Rough figures, taken from calculations and perturbed at random

Within approximate HSE06, a complex of gallium substituting for silicon and fluorine substituting for carbon in 4H-CSi is found to have an association energy for (F_C–Ga_Si)[0] formed from F_C[+1] + Ga_Si[-1] (positive = bound) of 1.1 eV.